ML estimates for possibly hypothetical materials (not first-principles results)

Li2O(111) (antifluorite structure) covered by Pd(001) / ML-r2SCAN+rVV10 with HSE06 band edges / electron barrier: 4.75 eV
amorphous Si0.06Sb0.38Se0.56 / ML-r2SCAN+D3 (remark: a learned potential made the glass) / formation energy: -0.20 eV/atom
In0.6875Ga0.3125As0.25P0.75/InxAl1−xSb (x = 0.1875), pseudomorphic on GaSb(001) / ML-HSE06 + spin-orbit coupling (remark: this method failed a lab check) / electron barrier from the first layer into the second: 1.07 eV
monolayer HfSe2 on Cr(100) / ML-r2SCAN+rVV10 / unrelaxed work of separation: 2.44 J/m²
Cu3Au(111)/single-layer MoSSe (Se side down) / ML-r2SCAN+rVV10 with HSE06 band edges (remark: this method failed a lab check) / electron barrier: 0.76 eV
amorphous As0.47Te0.29Se0.24 / ML-r2SCAN+rVV10 (remark: a learned potential made the glass) / Young's modulus: 17.9 GPa
triclinic Ru2O2F5 [P-1], ruthenium vacancy, in the growth that favours it most / ML-r2SCAN with HSE06 band edges (remark: further charges may be stable) / formation energy with Fermi level in mid gap: 4.15 eV
orthorhombic KSc23O34 [Amm2] / ML-HSE06 / static permittivity: 16.7
bilayer Pd2S5 / ML-r2SCAN+rVV10 (remark: this method failed a lab check) / work of separation: 0.437 J/m²
orthorhombic Sr2YGeS5(130) surface [Cmc21] / ML-PBEsol / work function: 3.93 eV
trigonal YZn2TlO4 [P-3m1] / ML-r2SCAN / estimated band gap: 1.98 eV
trigonal TiS2(0001) deposited on cubic BP(111)B / ML-r2SCAN+rVV10 (remark: this method failed a lab check) / work of separation: 0.77 J/m²
cubic W [I-43m], dilute Zr dopant / ML-r2SCAN / heat of solution from its element: 0.35 eV
cubic Zn2TiO4(100) surface [Fd-3m] / ML-r2SCAN / ionization potential: 7.11 eV
monoclinic Cs6NbMo4F29 [Cm] / ML-r2SCAN+U / mean electron mass: 41 electron masses
Rh [Fm-3m], dilute Ag solute / ML-r2SCAN / heat of solution from its element: 1.13 eV
GaAl4As5 [I-4], at 300 K / ML-r2SCAN+rVV10 / isotopically pure lattice thermal conductivity: 47 W/(m K)
cubic SrS(100) deposited on cubic C(110) / ML-r2SCAN+rVV10 (remark: this method failed a lab check) / work of separation: 0.63 J/m²
rhombohedral Mo4Hf2O [R-3] / ML-r2SCAN / shear modulus: 90 GPa
GaAs0.75Sb0.25/Hg0.3125Zn0.625Mg0.0625S on GaAs(001) / ML-HSE06 + spin-orbit coupling (remark: this method failed a lab check) / electron barrier from the first layer into the second: -0.42 eV
Zn(0001)/single-layer HfSe2 / ML-r2SCAN+rVV10 with HSE06 band edges (remark: this method failed a lab check) / electron barrier: 0.22 eV
orthorhombic Y4Mg2ZnCoRu3 [Amm2] / ML-LDA / shear modulus: 38.1 GPa
amorphous Ge0.61In0.16Sn0.12Zn0.11O1.81 / ML-r2SCAN (remark: a learned potential made the glass) / static dielectric constant: 10.1
rhombohedral KSbH6 [R-3], oxygen substitutional on hydrogen / ML-r2SCAN with HSE06 band edges (remark: further charges may be stable) / transition level above valence band (0/-1): 2.43 eV
monoclinic Ni2SbAs3 [P21] / ML-r2SCAN+rVV10 / estimated band gap: 0.00 eV
sodium in gold at 800 K / ML-r2SCAN / free energy of segregation to grain boundaries: -0.22 eV
Sr0.5Pb0.5Sn0.75Ti0.25O3/PbSnxTi1−xO3 (x = 0.25), pseudomorphic on KTaO3(001) / an ML model of a dielectric-dependent hybrid + spin-orbit coupling (remark: this method failed a lab check) / hole barrier from the first layer into the second: -0.21 eV
KTaO3/CaZrO3, pseudomorphic on LSAT(001) / an ML model of a dielectric-dependent hybrid + spin-orbit coupling (remark: this method failed a lab check) / hole barrier from the first layer into the second: 0.06 eV
hexagonal LaSi2(10-11) surface [P6/mmm] / ML-RPBE / adsorption energy of N by RPBE: -0.47 eV
amorphous Ge0.14Si0.58Te0.09Se0.19 / an ML model of a learned potential / density: 3.86 g/cm³
SrLa5F17 [P1] / ML-r2SCAN / static permittivity: 13.7
amorphous Sr0.51Hf0.2Se0.29 / ML-r2SCAN+rVV10 (remark: a learned potential made the glass) / Young's modulus: 30.7 GPa